Calculated results with some random noise added

formula, symmetry, case, theory, remark, result
wurtzite AlN, P63mc, B on Al's site next to C on N's site, approximate HSE06 hybrid DFT, -, "binding energy of the complex (B_{Al}× + C_{N}′ → (B_{Al}–C_{N})′, positive means attraction) 1.18 eV"
InGaZnO4, #10, "F-Si pair (F_{O}–Si_{Ga}), ordered alloy", approximate HSE06 hybrid DFT, -, "binding energy of the complex (neutral pair from neutral constituents, positive means attraction) -0.15 eV"
GaN, -, Li-Zn pair (Li_{Ga}–Zn_{Ga}), approximate HSE06 hybrid DFT, -, "binding energy of the complex (Li_{Ga}′′ + Zn_{Ga}′ → (Li_{Ga}–Zn_{Ga})′′′, positive means attraction) -0.88 eV"
4H-SiC, P63mc, S on C's site next to interstitial H, approximate HSE06 hybrid DFT, -, "binding energy of the complex (neutral pair from neutral constituents, positive means attraction) 2.55 eV"
monoclinic HfO2, -, Nb-Sn pair (Nb_{Hf}–Sn_{Hf}), approximate HSE06 hybrid DFT, -, "binding energy of the complex (Nb_{Hf}× + Sn_{Hf}′′ → (Nb_{Hf}–Sn_{Hf})′′, positive means attraction) 0.31 eV"
hexagonal La2O3, -, Y-Y pair (Y_{La}–Y_{La}), approximate HSE06 hybrid DFT, -, "binding energy of the complex (Y_{La}× + Y_{La}× → (Y_{La}–Y_{La})×, positive means attraction) 0.5 eV"
Si, -, C-C pair (C_{Si}–C_{i}), approximate HSE06 hybrid DFT, -, "binding energy of the complex (Fermi energy at the valence band edge, positive means attraction) 0.9 eV"
monoclinic ZrO2, P21/c, La on Zr's site next to Si on Zr's site, approximate HSE06 hybrid DFT, the host may rearrange around La_Zr–Si_Zr(+1), "binding energy of the complex (La_{Zr}× + Si_{Zr}• → (La_{Zr}–Si_{Zr})•, positive means attraction) 1.08 eV"
rutile TiO2, -, F-vacancy pair (F_{O}–V_{O}), approximate HSE06 hybrid DFT, sensitive to the host's soft mode, "binding energy of the complex (Fermi level at the host's own trapped electron's level, positive means attraction) 0.19 eV"
theta-Al2O3, -, Ga-Mg pair (Ga_{Al}–Mg_{Al}), approximate HSE06 hybrid DFT, -, "binding energy of the complex (Ga_{Al}× + Mg_{Al}• → (Ga_{Al}–Mg_{Al})•, positive means attraction) -0.08 eV"
zincblende Si0.5Ge0.5, -, "B-Sn pair (B_{Ge}–Sn_{Ge}), ordered alloy", approximate HSE06 hybrid DFT, B_Ge–Sn_Ge(-1) can rearrange into a lower defect; Sn_Ge(0) can rearrange into a lower defect, "binding energy of the complex (B_{Ge}′ + Sn_{Ge}× → (B_{Ge}–Sn_{Ge})′, positive means attraction) 0.05 eV"
cubic Y2O3, Ia-3, Si on Y's site next to a vacancy of Y, approximate HSE06 hybrid DFT, the host may rearrange around Si_Y–v_Y(-4); Si_Y–v_Y(-4) may not be converged, "binding energy of the complex (Si_{Y}′ + V_{Y}′′′ → (Si_{Y}–V_{Y})′′′′, positive means attraction) 0.39 eV"
β-Si3N4, P63/m, B on Si's site next to Ge on Si's site, approximate HSE06 hybrid DFT, -, "binding energy of the complex (B_{Si}× + Ge_{Si}× → (B_{Si}–Ge_{Si})×, positive means attraction) 0.07 eV"
ordered Hf0.5Zr0.5O2, #7, "Al-Sr pair (Al_{Zr}–Sr_{Hf}), ordered alloy", approximate HSE06 hybrid DFT, -, "binding energy of the complex (Fermi energy at mid-gap, positive means attraction) -0.14 eV"
HfSiO4, I41/amd, La on Hf's site next to Ti on Hf's site, approximate HSE06 hybrid DFT, -, "binding energy of the complex (La_{Hf}• + Ti_{Hf}• → (La_{Hf}–Ti_{Hf})••, positive means attraction) 0.63 eV"
diamond-cubic Ge, Fd-3m, N on Ge's site next to interstitial O, approximate HSE06 hybrid DFT, -, "binding energy of the complex (N_{Ge}′ + O_{i}× → (N_{Ge}–O_{i})′, positive means attraction) 0.94 eV"